Learned estimates of DFT results (not simulated directly):

When Cu2AlSb (space group P21) is calculated with ML-r2SCAN+rVV10, the bulk modulus K is 96 GPa.